Estimates for ideal, clean interfaces

With ML-r2SCAN+rVV10, we obtain for hexagonal ZrNi3(10-11) covered by hexagonal NbB2(0001) a work of separation of 5.41 J m-2. With ML-r2SCAN+rVV10, we obtain for orthorhombic TiGe2(010) covered by cubic DyH2(111) a work of separation of 1.65 J m-2. With ML-r2SCAN+rVV10, we obtain for C2/m Ni3Sn4(20-1) on Fm-3m Th(110) a work of separation of 2.89 J m-2. Calculations on rhombohedral NaNO3(10-11) covered by orthorhombic Ca2GeO4(010) with ML-r2SCAN+rVV10 yield a work of separation of 1.05 J m-2. With ML-r2SCAN+rVV10, we obtain for trigonal TiTe2(0001) covered by hexagonal CoSn(0001) a work of separation of 0.91 J m-2. Calculations on monoclinic BiO2(100) covered by tetragonal Ba3SiO5(110) with ML-r2SCAN+rVV10 yield a work of separation of 1.51 J m-2. Calculations on cubic TmIn3(110) covered by orthorhombic Ru5Si3(110) with ML-r2SCAN+rVV10 yield a work of separation of 3.13 J m-2. Calculations on tetragonal Nb5Se4(100) covered by cubic NdPt2(110) with ML-r2SCAN+rVV10 yield a work of separation of 1.38 J m-2. Calculations on Fe(110) on YTaO4(010) (M′-fergusonite structure) with ML-r2SCAN+rVV10 (remark: this method failed a lab check: a work of adhesion's change between two substrates) yield a work of separation of 1.09 J m-2. Calculations on Ti(0001) deposited on NbN(110) (rock salt structure) with ML-r2SCAN+rVV10 (remark: this method has passed no lab check, and failed one on pairs that react) yield a work of separation of 4.63 J m-2. Calculations on cubic PrB6(111) covered by cubic LaB6(111) with ML-r2SCAN+rVV10 yield a work of separation of 2.91 J m-2. With ML-r2SCAN+rVV10, we obtain for orthorhombic Ta3N5(001) covered by tetragonal CuGaS2(110) a work of separation of 1.47 J m-2. With ML-r2SCAN+rVV10, we obtain for orthorhombic InSbS3(001) covered by hexagonal LaCu2(0001) (remark: this method failed a lab check: work of separation) a work of separation of 2.26 J m-2. Calculations on cubic BeS(110) covered by cubic Ta3Al2C(100) with ML-r2SCAN+rVV10 (remark: this method failed a lab check: work of separation) yield a work of separation of 1.32 J m-2. With ML-r2SCAN+rVV10, we obtain for Al3Sc(111) deposited on MgWO4(010) (wolframite structure) (remark: this method failed a lab check: a work of adhesion's change between two substrates) a work of separation of 0.73 J m-2. With ML-r2SCAN+rVV10, we obtain for tetragonal CuAu(001) covered by cubic Y2C3(100) a work of separation of 2.61 J m-2. With ML-r2SCAN+rVV10, we obtain for orthorhombic Zr2Se(010) covered by orthorhombic Pd7Se4(110) a work of separation of 3.15 J m-2. Calculations on Pt3Sn(111) deposited on N-terminated MoN(11−20) (δ-MoN structure) with ML-r2SCAN+rVV10 (remark: this method has passed no lab check, and failed one on pairs that react) yield a work of separation of 1.36 J m-2. With ML-r2SCAN+rVV10, we obtain for cubic La2Sn2O7(100) covered by cubic CaO(100) a work of separation of 1.21 J m-2. With ML-r2SCAN+rVV10, we obtain for trigonal Sb2Te(0001) covered by tetragonal NbGa3(101) a work of separation of 1.09 J m-2. Calculations on cubic LiBr(110) covered by cubic HfIr3(111) with ML-r2SCAN+rVV10 (remark: this method failed a lab check: work of separation) yield a work of separation of 0.82 J m-2. Calculations on hexagonal MoP(10-11) covered by tetragonal Hf3Ge2(110) with ML-r2SCAN+rVV10 yield a work of separation of 3.65 J m-2. With ML-r2SCAN+rVV10, we obtain for tetragonal ThCl4(001) covered by tetragonal Sr3Ti2O7(001) a work of separation of 0.87 J m-2. With ML-r2SCAN+rVV10, we obtain for monoclinic Ni3Sn4(20-1) covered by cubic HfC(100) a work of separation of 1.67 J m-2. Calculations on orthorhombic Si2CN4(100) covered by tetragonal TaNi2(112) with ML-r2SCAN+rVV10 (remark: this method failed a lab check: work of separation) yield a work of separation of 2.56 J m-2. Calculations on Cmcm CaAg(010) on I41md TaP(001) with ML-r2SCAN+rVV10 yield a work of separation of 2.25 J m-2. With ML-r2SCAN+rVV10, we obtain for monoclinic Lu2WO6(100) covered by orthorhombic CdP2(100) a work of separation of 0.88 J m-2. Calculations on P4/nmm CaHI(001) on Pnma GeSe(001) with ML-r2SCAN+rVV10 yield a work of separation of 0.15 J m-2. With ML-r2SCAN+rVV10, we obtain for trigonal CaMg2Bi2(0001) covered by hexagonal Sc2O2S(0001) a work of separation of 0.71 J m-2. Calculations on orthorhombic TaIrTe4(001) covered by rhombohedral Bi4Se3(0001) with ML-r2SCAN+rVV10 yield a work of separation of 0.33 J m-2. With ML-r2SCAN+rVV10, we obtain for Mg(0001) deposited on PtCoO2(11−20) (delafossite structure) (remark: this method has passed no lab check, and failed one on pairs that react) a work of separation of 2.76 J m-2. Calculations on hexagonal Ru(10-11) covered by tetragonal TiSb2(110) with ML-r2SCAN+rVV10 yield a work of separation of 3.92 J m-2.